Surrogate-model predictions for real and hypothetical materials (not first-principles results):

With ML-r2SCAN meta-GGA, we obtain for GeNi$_{10}$P$_2$SbTm (space group #160) a plasma frequency of 2.94 eV.
With ML-r²SCAN+rVV10, we obtain for PbTe$_3$W (space group #62) a plasma frequency of 1.07 eV.
With ML-r²SCAN+rVV10, we obtain for Sr8PdGa2 (space group P2/m) a plasma frequency of 1.61 eV.
With ML-r2SCAN meta-GGA, we obtain for B$_2$MnRu$_5$Ta$_2$ (space group #127) a plasma frequency of 2.90 eV.
With ML-r2SCAN meta-GGA, we obtain for B$_2$Co$_{14}$Mn$_5$Si$_{15}$Zr$_7$ (space group #38) a plasma frequency of 1.60 eV.
With ML-r2SCAN meta-GGA, we obtain for Ge$_{14}$Mg$_{12}$NiSr$_{11}$ (space group #17) a plasma frequency of 1.08 eV.
With ML-r2SCAN meta-GGA, we obtain for Y24Mg3Ga7Ir3Pd12 (space group Pm) a plasma frequency of 1.95 eV.
Calculations on Ba$_2$Ir$_3$PtSi$_4$ (space group #115) with ML-r2SCAN meta-GGA yield a plasma frequency of 3.83 eV.
With ML-r2SCAN meta-GGA, we obtain for ZrYAg2Ge4 (space group P4mm) a plasma frequency of 4.25 eV.
With ML-r2SCAN meta-GGA, we obtain for Ti5Ru (space group P4/mmm) a plasma frequency of 3.42 eV.
Calculations on AuCa$_3$Si$_4$ (space group #174) with ML-r2SCAN meta-GGA yield a plasma frequency of 2.77 eV.
Calculations on CaFe$_2$Ga$_9$ (space group #191) with ML-r2SCAN meta-GGA yield a plasma frequency of 2.47 eV.
With ML-r2SCAN meta-GGA, we obtain for Ta2MnPd2 (space group P4/mbm) a plasma frequency of 3.10 eV.
Calculations on Au$_2$YZr$_2$ (space group #139) with ML-r2SCAN meta-GGA yield a plasma frequency of 3.59 eV.
Calculations on BSb$_6$Zr$_{10}$ (space group #162) with ML-r2SCAN meta-GGA yield a plasma frequency of 2.30 eV.
With ML-r2SCAN meta-GGA, we obtain for Ge$_4$MnRh$_3$Sr$_2$ (space group #115) a plasma frequency of 3.41 eV.
Calculations on CuNi$_2$Pd (space group #166) with ML-r2SCAN meta-GGA yield a plasma frequency of 6.09 eV.
Calculations on IrS$_4$Si (space group #14) with ML-r2SCAN meta-GGA yield a plasma frequency of 1.77 eV.
With ML-r2SCAN meta-GGA, we obtain for AgNbV$_4$ (space group #216) a plasma frequency of 3.26 eV.
With ML-r2SCAN meta-GGA, we obtain for CdBiGa (space group C2/m) a plasma frequency of 4.89 eV.
With ML-r2SCAN meta-GGA, we obtain for BBaCaInRhSi (space group #69) a plasma frequency of 3.02 eV.
With ML-r2SCAN meta-GGA, we obtain for AsCTiV (space group #164) a plasma frequency of 2.74 eV.
Calculations on Co$_3$La$_2$Ru (space group #166) with ML-r2SCAN meta-GGA yield a plasma frequency of 3.05 eV.
Calculations on Li21Pb7S12N4 (space group Pnma) with ML-r2SCAN meta-GGA yield a plasma frequency of 1.22 eV.
With ML-r2SCAN meta-GGA, we obtain for Ga$_4$Mg$_8$Rh$_4$Ti$_3$Y$_3$ (space group #2) a plasma frequency of 2.14 eV.
With ML-r2SCAN meta-GGA, we obtain for GePt$_5$Sn (space group #123) a plasma frequency of 2.84 eV.
Calculations on GaRhScZn (space group #216) with ML-r2SCAN meta-GGA yield a plasma frequency of 5.27 eV.
Calculations on As$_3$B$_3$Eu$_2$MnO$_3$ (space group #156) with ML-r2SCAN meta-GGA yield a plasma frequency of 0.73 eV.
Calculations on OSn$_2$Zr$_6$ (space group #128) with ML-r2SCAN meta-GGA yield a plasma frequency of 2.28 eV.
With ML-r2SCAN meta-GGA, we obtain for GeIrSiY$_2$ (space group #12) a plasma frequency of 2.57 eV.
Calculations on Ir$_4$LaSi$_2$ (space group #136) with ML-r2SCAN meta-GGA yield a plasma frequency of 3.30 eV.
Calculations on TaRh31 (space group Pm-3m) with ML-r2SCAN meta-GGA yield a plasma frequency of 7.08 eV.